| Compound | Space group | Theory | B0 [GPa] |
|---|---|---|---|
| Ti4VO10 | Pc | ML-r²SCAN+U+rVV10 | 213 |